1. Rh2Sn/6H-SiC(0001): ML-r2SCAN with HSE06 band edges (remark: this method failed a lab check) electron barrier 1.19 eV
2. PtSi/4H-SiC(0001): ML-r2SCAN with HSE06 band edges (remark: this method failed a lab check) electron barrier 1.83 eV